ML-r2SCAN+rVV10 predicts that ScIn3Se6 (R3) (remark: without LO-TO splitting) has a highest Γ-point phonon frequency of 254 cm-1.

ML-r2SCAN gives Ba8Na2Hf5Zr5Br6O26 (R-3m) (remark: without LO-TO splitting) a highest Γ-point phonon frequency of 840 cm-1.

ML-r2SCAN gives Mo2H2WO10 (P-1) (remark: without LO-TO splitting) a highest Γ-point phonon frequency of 3300 cm-1.

ML-r2SCAN+U gives LaCu3Y4O12 (Im-3) (remark: without LO-TO splitting) a highest Γ-point phonon frequency of 643 cm-1.